All results below come from a machine-learned surrogate that estimates what the named method would give; none is a calculation or measurement. Some random noise has been added.

The ML-HSE06 result for the binding energy (energy released when two neutral defects form a neutral pair) of a single Cu interstitial directly beside a single Hf atom replacing Ge in Ge (Fd-3m) is 0.59 eV.
Within ML-HSE06, the binding energy for a pair of adjacent defects in Si3N4 (P63/m) comprising a single Sc atom replacing Si and the C-on-N substitution (remark: all defects neutral) comes to 0.15 eV.
ML-HSE06 puts the pair binding energy for ZrO2 (P21/c) containing the Pt-on-Zr substitution and Pd occupying one Zr site as nearest neighbours (remark: all defects neutral) at 0.5 eV.
What does ML-r2SCAN give for the segregation energy per atom (most stable interface position minus a position inside the semiconductor) of the Ru interstitial located at the Si(001)/Sc (hcp) boundary (remark: an idealized interface)? about -2.54 eV.
The solute segregation energy (energy with the dopant at its preferred interface site less that with it in the semiconductor) obtained with ML-r2SCAN for substitutional Mg sitting between the ScSi film and the Ge(001) surface (remark: an idealized interface) is about -2.3 eV.
With the ML-HSE06 functional, the pairwise binding energy for SiGe, ordered as zinc blende (the real alloy is random) with a single Sb atom replacing Si sitting right next to the W_Si substitutional defect (remark: all defects neutral) works out to about 1.6 eV.
The ML-HSE06 data give the association energy (energy released on pairing, with all species neutral) for an extra Ti atom between lattice sites and a substitutional Sn atom side by side in silicon as 0.59 eV.
ML-HSE06 predicts the cumulative binding energy for a vacant site bordered by one Ga and one Sb in substitutional positions in Ge (remark: all defects neutral) to be 2.37 eV.
For the Sr(111)/Ta-ended Ta2N(10-11) (ε-Fe2N structure) junction incorporating a sheet density of 9.4e14 B atoms per cm² (remark: not checked against measurements), the ML-r2SCAN relaxed work of separation is 2.7 J/m².
The entry for the Sc interstitial at the interface of Si(001) with an overlayer of amorphous SiO1.22N0.52 (remark: an idealized interface; a learned potential made the glass) records the ML-r2SCAN solute segregation energy (energy with the dopant at its preferred interface site less that with it in the semiconductor) as -1.5 eV.
Question: For the Cu-on-Ge substitution directly beside one vanadium atom in an interstitial position in germanium, what is the defect binding energy (pair and separate parts all uncharged, positive means bound) in ML-HSE06? Answer: 2.24 eV.
Going by ML-r2SCAN, the work of adhesion (energy per area to part the interface into relaxed surfaces, leaving the impurity where the energy is lower) for a film of Ce(001) on Ta2C(01-12) (anti-CdI2 structure) with 2.7 atoms of O per square nanometre at the interface (remark: not checked against measurements) should be 2.9 J/m².
For the best-site segregation energy of Na at an interstitial site at the PtGe2/Si(110) interface (remark: an idealized interface), ML-r2SCAN yields -2.4 eV.
Turning to a single N atom replacing Ge at the junction of Yb3Ge5 and Ge(001) (remark: an idealized interface), the ML-r2SCAN minimum segregation energy (interface minus semiconductor interior, at the most favourable site) amounts to about -2.13 eV.
